Properties predicted by machine learning for possibly hypothetical materials

compound & space group & case & method & remark & result \\
\hline
potassium phosphate tribasic (K$_3$PO$_4$) & C2/c & (10$\bar{1}$) face & ML-r2SCAN & - & surface energy σ 0.35 J/m2 \\
ZnTiO3 & R-3 & N on O's site & an ML model of the study of a defect (r²SCAN+rVV10, against HSE06's band edges) & further charges may be stable & defect formation energy at mid-gap under the most favorable growth conditions 2.14 eV \\
Cd$_2$Si$_3$Se$_8$ & P$\bar{4}$ & In$_\text{Si}$ center & an ML model of the study of a defect (r²SCAN, against HSE06's band edges, with one trapped carrier's self-interaction removed) & further charges may be stable & defect formation energy at mid-gap under the most favorable growth conditions 0.21 eV \\
Ce$_7$In$_7$Sn & Fm$\bar{3}$m & - & ML-r2SCAN & - & formation energy from the elements -0.58 eV/atom \\